ML-r2SCAN gives HfThSi<sub>4</sub>Ru<sub>6</sub> [Amm2] a bare plasma frequency ω<sub>pl</sub> of 2.74 eV. ML-r2SCAN with HSE06 band edges predicts that H vacancy in Rb3BeH5 [I4/mcm] (remark: further charges may be stable) has an ε(0/+) − E<sub>v</sub> of 2.72 eV. ML-r2SCAN predicts that amorphous Ti59Nb24Ta17 oxide (remark: a learned potential made the glass) has an ε<sub>s</sub> of 27.1. ML-r2SCAN+rVV10 predicts that glassy AlZrN (atomic ratio Al:Zr:N = 81:3:16, density 2.803 g/cm³) (remark: a learned potential made the glass) has a per-atom formation energy of -0.18 eV atom⁻¹. ML-r2SCAN predicts that Mg16Ga3Pt8Rh6 [Pm] has an enthalpy of formation of -0.69 eV atom⁻¹. ML-r2SCAN gives ZnSc<sub>6</sub>Ba<sub>3</sub>Sb<sub>2</sub>O<sub>19</sub> [P-1] an estimated electronic band gap of 1.00 eV. ML-r2SCAN+U gives AuCaF<sub>5</sub> [C2/c] an electron effective mass of 4.9 m_0. ML-r2SCAN gives KSr<sub>4</sub>Sb<sub>3</sub>O<sub>12</sub> [Im-3m] (remark: without LO-TO splitting) a highest optical phonon frequency at Γ of 800 cm^-1.